# Output of a DFT surrogate

Task: estimate the ML-DFT-r2SCAN result for largely disordered Mg on amorphous Al2O3 (remark: a learned potential made the glass; this method failed a lab check).
Answer: WF_eff 3.3 eV

Q: What does ML-DFT-r2SCAN give for Cs$_{10}$Rb$_{2}$Ti$_{4}$S$_{7}$O$_{7}$ in Pc?
A: The formation energy per atom is -2.1 eV per atom.

Q: What does ML-DFT-r2SCAN give for amorphous 64Al$_{2}$O$_{3}$–29Lu$_{2}$O$_{3}$–7Bi$_{2}$O$_{3}$ (mol%) (remark: a learned potential made the glass)?
A: The static dielectric constant is 11.

Q: What does ML-r²SCAN+U+rVV10 give for Mg(OH)F in P-3m1?
A: The K$_{0}$ is 57 GPa.

Task: estimate the ML-r²SCAN+rVV10 with HSE06 band edges result for a C monovacancy in C$_{6}$H$_{4}$CsNO$_{3}$ in P2$_{1}$/c (remark: further charges may be stable).
Answer: (0/+1) charge transition level above the VBM 0.9 eV

Task: estimate the ML-r²SCAN with HSE06 band edges result for Ga at the N position in Al$_{2}$(CN$_{2}$)$_{3}$ in R-3c (remark: further charges may be stable).
Answer: (-1/0) charge transition level above the VBM 3.2 eV

Q: What does ML-r²SCAN+rVV10 give for amorphous Ge55Se26S13Te6 (remark: a learned potential made the glass)?
A: The formation energy is -0.1 eV per atom.

Q: What does ML-r²SCAN+rVV10 give for a CrTi$_{3}$S$_{8}$(10-14) slab in R-3m?
A: The WF is 6.1 eV.

Q: What does ML-DFT-HSE06 give for Ga$_{10}$O$_{14}$S in C2/m (remark: without LO-TO splitting)?
A: The highest Γ-point phonon frequency is 844 cm-1.

Q: What does ML-DFT-r2SCAN give for a Ca$_{2}$NiAg(100) slab in Amm2?
A: The WF is 2.6 eV.

Q: What does ML-DFT-r2SCAN give for Hf$_{3}$Co$_{4}$As$_{4}$ in Pm?
A: The plasma frequency is 1.1 eV.

Task: estimate the ML-DFT-r2SCAN result for Os$_{2}$COSe in P3m1.
Answer: predicted energy band gap 0.0 eV

Task: estimate the ML-r²SCAN+rVV10 result for LiFe$_{2}$InSe$_{4}$ in P2$_{1}$/c.
Answer: K$_{0}$ 33 GPa

Q: What does ML-r²SCAN+rVV10 give for amorphous Ag$_{45}$As$_{23}$Se$_{32}$ (remark: a learned potential made the glass)?
A: The density is 6.8 g/cc.

Task: estimate the ML-r²SCAN+U result for Sm2NiMnO6 in P21/c.
Answer: modulus of elasticity in shear 89 GPa

Q: What does ML-r²SCAN+rVV10 give for a ScAl$_{4}$Sb$_{5}$(110) slab in Imm2 (from the bulk band edges)?
A: The E$_{vac}$ − E$_{VBM}$ is 5.0 eV.

Q: What does ML-r²SCAN+rVV10, quasi-harmonic to first order give for Bi$_{2}$O(SeO$_{3}$)(SeO$_{4}$) in C2/c?
A: The average linear CTE at 300 K (r2SCAN) is 17 10⁻⁶/K.

Q: What does ML-DFT-HSE06 give for amorphous Ge$_{21}$Ga$_{18}$Sb$_{4}$S$_{57}$ (remark: a learned potential made the glass)?
A: The predicted band gap (tail states excluded) is 2.5 eV.

Task: estimate the ML-r²SCAN with HSE06 band edges result for Si on Ga's site in AgGaS2 in Pna21 (remark: further charges may be stable).
Answer: (0/+1) charge transition level above the VBM 2.4 eV

Task: estimate the ML-DFT-r2SCAN result for amorphous 56La$_{2}$O$_{3}$–24Y$_{2}$O$_{3}$–20Al$_{2}$O$_{3}$ (mol%) (remark: a learned potential made the glass).
Answer: static dielectric constant 21

Q: What does ML-r²SCAN+rVV10 give for a La$_{4}$NiSb$_{5}$(001) slab in P4/nmm?
A: The WF is 4.6 eV.

Q: What does ML-r²SCAN+rVV10 give for K2Y2USe6 in R3?
A: The predicted energy band gap is 0.8 eV.

Task: estimate the ML-DFT-r2SCAN result for a neutral Cu monovacancy in GeCu$_{3}$S$_{4}$ in Pmn2$_{1}$ (at the Cu-rich extreme).
Answer: energy of formation 1.3 eV

Task: estimate the ML-DFT-r2SCAN result for Ti$_{6}$Fe$_{2}$CuGe$_{3}$Ir$_{6}$ in P-4m2.
Answer: K$_{0}$ 214 GPa